Within an ML model of the study of adsorption in HSE06 (starting from r²SCAN's structures), n = 2 Ruddlesden–Popper Ba<sub>3</sub>Hf<sub>2</sub>S<sub>7</sub>(112) is found to have a DFT-HSE06 adsorption energy of atomic oxygen of 0.85 eV.